Estimated by a model fitted to DFT

HfO2 (Pca21), C on O's site next to P on Hf's site; ML-HSE06; binding energy E_b for neutral pair from neutral constituents (positive = bound): 3.52 eV